Estimated by a model fitted to DFT

formula & symmetry & system & functional & result \\
\hline
fluorite CaF2 & - & complex of In in place of one Ca atom and substitutional P on the Ca sublattice & surrogate HSE06 & association energy for In_Ca(0) + P_Ca(-1) → In_Ca–P_Ca(-1) 1.38 eV \\
monoclinic HfO2 & - & nearest-neighbour pair of an interstitial H atom and an extra Li atom between lattice sites & ML-estimated HSE06 & binding energy for E_F pinned at the host's own trapped hole's level -0.09 eV \\
alpha-Al2O3 & R-3c & Sn on the Al site beside P on the Al site & ML-predicted HSE06 & neutral binding energy 0.92 eV \\
wurtzite GaN & P63mc & interstitial Li atom as a nearest neighbour of an interstitial Li atom & estimated HSE06 & binding energy, neutral complex from neutral partners -0.29 eV \\
diamond cubic Si & - & one Na atom in an interstitial position adjacent to a single Ni interstitial & estimated HSE06 & pair binding energy (Na_i(+1) + Ni_i(0) → Na_i–Ni_i(+1)) 0.06 eV \\
3C-SiC & F-43m & substitutional C on the Si sublattice next to a Ti atom occupying a Si site & estimated HSE06 & neutral complex dissociation energy 0 eV \\
bulk 2H-WSe2 & - & Cu_W-Sn_W complex & ML-HSE06 & binding energy (positive if they attract) (between neutral defects) 0.38 eV \\
rock-salt MgO & - & Sc occupying one Mg site paired with a single O atom replacing Mg at nearest-neighbour distance & ML-HSE06 & binding energy of the pair in charge state -3 2.3 eV \\
zinc-blende GaP & F-43m & Ti on Ga's site next to interstitial H & ML-HSE06 & energy released by the reaction Ti_Ga(0) + H_i(-1) → Ti_Ga–H_i(-1) 0.53 eV \\
rutile SnO2 & - & vacant Sn site beside a S_O substitution & ML-estimated HSE06 & neutral binding energy 4.19 eV \\
cubic AlAs & - & Te_As-N_i pair & surrogate HSE06 & binding energy (attraction positive) for Te_As(+1) + N_i(0) → Te_As–N_i(+1) 0.08 eV \\
hexagonal La2O3 & P-3m1 & P in place of one La atom paired with a Te_O substitution & ML-HSE06 & association energy for P_La(+2) + Te_O(0) → P_La–Te_O(+2) 1.63 eV \\